Estimates from a network trained on simulations for possibly hypothetical materials.

| compound | symmetry | functional | longitudinal piezoelectric e constant maximised over direction [C/m2] |
|---|---|---|---|
| Pb3ZrSn2O9 | Cm, #8 | ML-DFT-r2SCAN | 3.79 |
| Bi3InS6 | Cmc2_1, #36 | ML-r2SCAN+rVV10 and r2SCAN | 1.56 |
| Ba2Co2F11 | P3_2, #145 | ML-r2SCAN+U and HSE06 | 0.24 |
| Be2PoTe | P-4m2, #115 | ML-r2SCAN+rVV10 and r2SCAN | 0.33 |
| InCr5S8 | P1, #1 | ML-r2SCAN+rVV10 and r2SCAN | 0.36 |
| Be4CdS5 | P3m1 | ML-DFT-r2SCAN | 0.28 |
| (H3O)KSO4 | Pna21 | ML-DFT-r2SCAN | 0.20 |
| LiBr (lithium bromide) | P6_3mc, #186 | ML-r2SCAN+rVV10 and r2SCAN | 0.27 |
| SrZnF4 | Pnc2, #30 | ML-DFT-r2SCAN | 0.51 |
| BaBe(NbO4)F | Cc | ML-DFT-r2SCAN | 1.40 |
| Mg5TeS4 | I4 | ML-r2SCAN+rVV10 and r2SCAN | 0.42 |
| HgZn3S4 | I-42m, #121 | ML-DFT-r2SCAN | 0.29 |
| Cd2OSe | Cmc2_1, #36 | ML-DFT-r2SCAN | 1.44 |
| HgCr2O7 | P21 | ML-DFT-r2SCAN | 0.38 |
| Ga2Te3 (gallium(III) telluride) | I4_1md, #109 | ML-r2SCAN+rVV10 and r2SCAN | 0.08 |
| ZrTiSiPb15O21 | Pmm2 | ML-r2SCAN+rVV10 and r2SCAN | 0.54 |
| CdRh2SnO6 | R3, #146 | ML-DFT-r2SCAN | 0.68 |
| La5CuS8 | I-4, #82 | ML-DFT-r2SCAN | 0.59 |
| Si11As4 | C2, #5 | ML-DFT-r2SCAN | 0.07 |
| K4Cu2Te2S | I-42m, #121 | ML-DFT-r2SCAN | 0.08 |
| Ca15TiO17 | Pmm2, #25 | ML-r2SCAN+rVV10 and r2SCAN | 0.26 |
| NaNiIO6 | P312, #149 | ML-DFT-r2SCAN | 0.18 |
| AlNbO3 | P-62m, #189 | ML-DFT-r2SCAN | 0.54 |
| Gd3Bi5O12 | I-43m, #217 | ML-DFT-r2SCAN | 0.17 |